Machine-learning estimates, not calculations

At the estimated HSE06 level, an empty Ga lattice site directly beside Hf substituting for Ga in wurtzite GaN (remark: shallow levels aren't counted) shows a -1/-2 level relative to the VBM of 1.83 eV.